All results below come from a machine-learned surrogate that estimates what the named method would give; none is a calculation or measurement. Some random noise has been added.

The estimated hybrid DFT (HSE06) prediction for the neutral-pair binding energy (positive when the pair is more stable than its separate neutral parts) of the Al_Mo substitutional defect as a nearest neighbour of the hydrogen adatom in single-layer MoS2 is 2.15 eV.
For Mn on Ga's site next to Pd on Ga's site in β-Ga2O3 (C2/m), estimated hybrid DFT (HSE06) gives the complex binding energy for neutral pair from neutral constituents (positive means attraction) as 0.4 eV.
Within the estimated hybrid DFT (HSE06) approximation, the complex binding energy (neutral pair from neutral constituents, positive if bound) for the Br_{Te}–Ti_{Zn} center in ZnTe takes the value about 0.6 eV.
Question: For Cl on N's site next to P on N's site in wurtzite GaN (P63mc), what is the binding energy (positive if they attract) (between neutral defects) in estimated hybrid DFT (HSE06)? Answer: about 0.89 eV.
Checked the estimated hybrid DFT (HSE06) binding energy of the complex for neutral defects (positive means attraction) for a pair made of a zirconium-on-zinc substitution and a nickel interstitial in cubic zinc telluride and got 1.2 eV.
What does estimated hybrid DFT (HSE06) give for the binding energy E_b (neutral pair from neutral constituents, > 0 is attractive) of a vacancy of Ga next to Zr on Ga's site in zinc-blende GaAs (F-43m)? about 1.53 eV.
Estimated hybrid DFT (HSE06) puts the binding energy (neutral pair from neutral constituents, positive if bound) for Br on N's site next to P on N's site in h-BN (P63/mmc) at 3.13 eV.
Checked the estimated hybrid DFT (HSE06) binding energy E_b (positive if bound) for neutral defects for the Au_La–Bi_La center in hexagonal La2O3 and got 3.3 eV.
Density functional theory with estimated hybrid DFT (HSE06) puts the binding energy (positive if they attract) (between neutral defects) for the vacancy-Ti pair (V_O–Ti_Hf) in monoclinic hafnia at 0.15 eV.
The binding energy (positive if they attract) (between neutral defects) that estimated hybrid DFT (HSE06) assigns to the complex formed by a Ni atom occupying a Hf lattice site and a Sb atom occupying an O lattice site (NiHf–SbO) in hafnon (HfSiO4) is 6.7 eV.
Checked the estimated hybrid DFT (HSE06) complex binding energy (> 0 is attractive) for neutral pair from neutral constituents for the Bi_O–B_i complex in cubic yttrium oxide and got 3.17 eV.
Q: What is the estimated hybrid DFT (HSE06) complex binding energy for neutral defects (positive = bound) for a H–Fe defect pair (Hᵢ–Feᵢ) in cubic diindium trioxide? A: 0.42 eV.
